| formula | space group | case | method | remark | result |
|---|---|---|---|---|---|
| Mg3In2Ge3As8 | I41/amd | interstitial As | ML-r2SCAN with HSE06 band edges | further charges may be stable | E(+/0) - E_VBM 0.58 eV |
| tetragonal SrLi2S2 | No. 141 | - | ML-DFT-r2SCAN | - | static dielectric constant κ 9.6 |
| In6TeO12 | R-3 | O vacancy, in the growth that favours it most | ML-r2SCAN with HSE06 band edges | further charges may be stable | formation energy ΔEf with the Fermi level at the center of the bandgap -0.35 eV |
| orthorhombic La12Co6Ag3Te9Pt2 | No. 63 | - | ML-DFT-r2SCAN | - | unscreened plasma frequency 1.36 eV |